Calculated results with some random noise added

Crystal  Space group  Case  Functional  Remark  Result
rutile stannic oxide  #136  Mn$_{\mathrm{i}}$ diffusion, 2+ charge state, unpaired electrons: 5  approximate r²SCAN  -  migration barrier height along [0 0 1] 0.16 eV
cubic gallium(III) phosphide  -  (O$_{\mathrm{P}}$ + O$_{\mathrm{P}}$) complex  approximate HSE06  the host may rearrange around O_P–O_P(0)  (2+/0) defect level above the top of the valence band 0.93 eV
wurtzite aluminum nitride  -  (Ca$_{\mathrm{Al}}$ + Ge$_{\mathrm{Al}}$) complex  approximate HSE06  -  binding energy E$_{b}$ (positive means attraction) for Ca$_{\mathrm{Al}}^{1+}$ + Ge$_{\mathrm{Al}}^{1+}$ → (Ca$_{\mathrm{Al}}$-Ge$_{\mathrm{Al}}$)$^{2+}$ 0.11 eV
bulk 2H-tungsten disulphide  #194  Ta$_{\mathrm{i}}$ diffusion, neutral charge state, unpaired electrons: 5  approximate r²SCAN  If the spin changes on the way, to 1 unpaired electrons, the barrier in r2SCAN could be as low as 1.19 eV; If the spin changes on the way, to 1 unpaired electrons, the barrier in HSE06 could be as low as 1.63 eV; If the spin changes on the way, to 3 unpaired electrons, the barrier in r2SCAN could be as low as 1.25 eV; If the spin changes on the way, to 3 unpaired electrons, the barrier in HSE06 could be as low as 1.65 eV  migration barrier in the (0 0 1) plane 2.09 eV
alpha-aluminum oxide  -  (Hf$_{\mathrm{Al}}$ + N$_{\mathrm{O}}$) complex  approximate HSE06  -  binding energy E$_{b}$ (positive means attraction) for neutral pair from neutral constituents 4.42 eV
4H-silicon carbide  -  (N$_{\mathrm{C}}$ + N$_{\mathrm{C}}$) complex  approximate HSE06  -  binding energy E$_{b}$ (positive means attraction) for n-type limit, E$_{F}$ = E$_{c}$ 0.18 eV
hexagonal lanthana  -  (N$_{\mathrm{O}}$ + Vac$_{\mathrm{La}}$) complex  approximate HSE06  N_O(+4) may not be converged  binding energy E$_{b}$ (positive means attraction) for N$_{\mathrm{O}}^{4+}$ + Vac$_{\mathrm{La}}^{3-}$ → (N$_{\mathrm{O}}$-Vac$_{\mathrm{La}}$)$^{1+}$ 3.52 eV
zinc-blende indium(III) phosphide  #216  Sn$_{\mathrm{i}}$ diffusion, neutral charge state  approximate HSE06  -  3D migration barrier 0.8 eV
zircon-type ZrSiO$_{4}$  #141  Ni$_{\mathrm{i}}$ diffusion, 2+ charge state, unpaired electrons: 2  approximate r²SCAN  -  migration barrier height along [0 0 1] 0.77 eV
anatase titania  -  (F$_{\mathrm{O}}$ + Y$_{\mathrm{Ti}}$) complex  approximate HSE06  -  binding energy E$_{b}$ (positive means attraction) for F$_{\mathrm{O}}^{1+}$ + Y$_{\mathrm{Ti}}^{0}$ → (F$_{\mathrm{O}}$-Y$_{\mathrm{Ti}}$)$^{1+}$ 0.54 eV
baddeleyite (zirconium dioxide)  -  (N$_{\mathrm{O}}$ + Y$_{\mathrm{Zr}}$) complex  approximate HSE06  -  binding energy E$_{b}$ (positive means attraction) for N$_{\mathrm{O}}^{1-}$ + Y$_{\mathrm{Zr}}^{1-}$ → (N$_{\mathrm{O}}$-Y$_{\mathrm{Zr}}$)$^{2-}$ -0.13 eV
diamond (carbon)  -  (O$_{\mathrm{C}}$ + Vac$_{\mathrm{C}}$) complex  approximate HSE06  -  binding energy E$_{b}$ (positive means attraction) for E$_{F}$ = E$_{v}$ + E$_{g}$/2 4.86 eV
α-quartz SiO2  P3221  Mg on Si's site next to interstitial F  approximate HSE06  Mg_Si–F_i can rearrange into a lower defect; F_i can rearrange into a lower defect  binding energy E$_{b}$ (positive means attraction) for Mg$_{\mathrm{Si}}^{1-}$ + F$_{\mathrm{i}}^{1-}$ → (Mg$_{\mathrm{Si}}$-F$_{\mathrm{i}}$)$^{2-}$ 0.94 eV
tetragonal STO  #140  S$_{\mathrm{i}}$ diffusion, 2+ charge state  approximate HSE06  -  3D migration barrier 1.08 eV
fcc copper  #225  migration of the Mg$_{\mathrm{Cu}}$–Vac$_{\mathrm{Cu}}$ pair  approximate r²SCAN  -  3D migration barrier 0.94 eV
hafnium orthosilicate  #141  (Ti$_{\mathrm{Hf}}$ + Vac$_{\mathrm{Si}}$) complex  approximate HSE06  Ti_Hf–v_Si(-4) may not be converged; the host may rearrange around Ti_Hf–v_Si(-5); Ti_Hf–v_Si(-5) may not be converged; Ti_Hf–v_Si can rearrange into a lower defect  (4−/5−) defect level below the bottom of the conduction band 1.23 eV
monoclinic hafnia  #14  (In$_{\mathrm{Hf}}$ + Sr$_{\mathrm{Hf}}$) complex  approximate HSE06  the host may rearrange around In_Hf–Sr_Hf(0); the host may rearrange around Sr_Hf(0)  binding energy E$_{b}$ (positive means attraction) for neutral pair from neutral constituents 0.74 eV
ordered zinc-blende Si$_{0.5}$Ge$_{0.5}$  #216  Ag$_{\mathrm{i}}$ diffusion, 1+ charge state  approximate r²SCAN  -  3D migration barrier 0.35 eV
cuprite copper(I) oxide  -  (N$_{\mathrm{O}}$ + Zn$_{\mathrm{Cu}}$) complex  approximate HSE06  -  binding energy E$_{b}$ (positive means attraction) for N$_{\mathrm{O}}^{1-}$ + Zn$_{\mathrm{Cu}}^{1+}$ → (N$_{\mathrm{O}}$-Zn$_{\mathrm{Cu}}$)$^{0}$ 0.74 eV
cubic yttria  #206  point defect Zn$_{\mathrm{Y}}$  approximate HSE06  some electrons of Zn_Y(-3) may be the host's own  (1−/3−) defect level above the top of the valence band 5.2 eV
zinc-blende ZnSe  #216  (Al$_{\mathrm{Zn}}$ + H$_{\mathrm{i}}$) complex  approximate HSE06  -  binding energy E$_{b}$ (positive means attraction) for Al$_{\mathrm{Zn}}^{1+}$ + H$_{\mathrm{i}}^{1+}$ → (Al$_{\mathrm{Zn}}$-H$_{\mathrm{i}}$)$^{2+}$ -0.28 eV
HfZrO4  Pc  Y on Zr's site, an ordered alloy  approximate HSE06  -  (0/1−) defect level above the top of the valence band 0.37 eV
GeO2  P3121  Hf migration by the interstitial mechanism, α-quartz, charge +4  approximate r²SCAN  -  migration barrier height along [0 0 1] 1.31 eV
C54 titanium disilicide  #70  migration of the Mg$_{\mathrm{Ti}}$–Vac$_{\mathrm{Ti}}$ pair  approximate r²SCAN  2 of the search's elastic bands or relaxations gave no result, which could hide a lower path  3D migration barrier 4.38 eV